Neural-network predictions (not calculations).

the Si0.8Tb0.2O1.9/Si heterojunction was studied in ML-r2SCAN with hybrid band edges (remark: a learned potential made the glass; this method failed a lab check; 4f levels left out), where its conduction band offset ΔEc (positive if lower in Si) equals 2.56 eV.
the AlTaO4/InAlAs2 heterojunction was studied in ML-r2SCAN with hybrid band edges (remark: a learned potential made the glass; this method failed a lab check), where its conduction band offset ΔEc (positive if lower in InAlAs2) equals 1.37 eV.
Within ML-r2SCAN with hybrid band edges, the Ta0.9Be0.1O2.35/Si heterojunction (remark: a learned potential made the glass; this method failed a lab check) is found to have a conduction band offset ΔEc (positive if lower in Si) of 0.63 eV.
the Y0.8Pr0.2O1.5/3C-SiC heterojunction was studied in ML-r2SCAN with hybrid band edges (remark: a learned potential made the glass; this method failed a lab check; 4f levels left out), where its conduction band offset ΔEc (positive if lower in 3C-SiC) equals 2.67 eV.